Surrogate-model predictions for known or invented materials (not first-principles results):

ML-r2SCAN with HSE06's shift run on amorphous GeSiSbSe (atomic ratio Ge:Si:Sb:Se = 13:43:5:39) (remark: a learned potential made the glass; this method failed a lab check) finished: estimated Eg (Tauc) = 1.30 eV